GaTe2Sb in I-42d
functional: ML-r²SCAN with spin–orbit coupling
band gap E_g including spin-orbit coupling (r2SCAN): 0.49 eV

La2CuVO7 in I-4m2
functional: ML-r²SCAN with spin–orbit coupling
α (VB spin splitting): 0.0785 eV Å

TaCoIr2 in I-4m2
functional: ML-r2SCAN
imaginary part of the interband dielectric function at 1 eV: 31.4

Zn2OS in Ima2
functional: ML-r2SCAN
centre of the most intense infrared absorption band: 343 cm-1

Ca2CuAl in Amm2
functional: ML-r2SCAN
wavelength of the reflectance dip: 506 nm

La3FeScS7 in Pc
functional: ML-r2SCAN
Curie–Weiss temperature: -263 K

SrCaAl8Se7S7 in Cc
functional: ML-r²SCAN with spin–orbit coupling
conduction band spin-splitting energy: 0.1 meV

C12H10N2SbO4 in P1
functional: ML-r²SCAN+rVV10 shifted to the HSE06 gap
refractive index at a wavelength of 589 nm: 1.97